# Estimates from a network trained on simulations for possibly hypothetical materials (not calculations)

[ML-r2SCAN+rVV10] Cl2H22O2Si22 (P-1): hole mass = 2.28 m_e
[ML-r2SCAN+rVV10] CsGa3Te5 (R32): hole mass = 1.16 m_e
[ML-DFT (r2SCAN)] B2Ga2KNaO7 (P-31c): hole mass = 9.4 m_e
[ML-DFT (r2SCAN)] C3Na2O9Pb2 (Amm2): hole mass = 1.97 m_e
[ML-r2SCAN+U] CoH2O3 (Cmce): hole mass = 3.4 m_e
[ML-r2SCAN, averaged at 300 K, over all directions] Ge3Ni12S20Si (C2/m): mean hole mass = 2.15 mₑ
[ML-r2SCAN+rVV10] Br2CuK3 (I4/mmm): hole mass = 2.55 m_e
[ML-r2SCAN+U] CoF6Ge2 (C2/c): hole mass = 8.5 m_e
[ML-r2SCAN+rVV10] PbI2Cl2 (P42/mmc): hole mass = 1.10 m_e
[ML-DFT (r2SCAN)] CoIrSn2Ta2 (I-4m2): hole mass = 1.14 m_e
[ML-r2SCAN+rVV10] H14N4O2Pb16S (C2/c): hole mass = 1.24 m_e
[ML-r2SCAN+rVV10] Rb2La2ZrS6 (C2/m): hole mass = 1.39 m_e
[ML-DFT (r2SCAN)] Ba4ZrSb4 (P-1): hole mass = 1.26 m_e
[ML-r2SCAN+U+rVV10] Br7F7Mo4O4Tl2 (Pmmn): hole mass = 3.20 m_e
[ML-r2SCAN+rVV10] CaHg5Te6 (P2_1/c): hole mass = 0.62 m_e
[ML-DFT (r2SCAN)] Gd2O8TaV (P-1): hole mass = 4.5 m_e